Neural-network predictions

ScTi5N4 (001) surface (space group Pmmm)
functional: ML-r2SCAN meta-GGA
γ_surf: 1.87 J/m²

Ca2BiN (011) surface (space group Imma)
functional: ML-r2SCAN+rVV10
γ_surf: 0.75 J/m²

Ag2MgGeS4 (010) surface (space group Pc)
functional: ML-r2SCAN+rVV10
γ_surf: 0.46 J/m²

Sc4WRu5 (001) surface (space group P4/mmm)
functional: ML-r2SCAN meta-GGA
γ_surf: 2.19 J/m²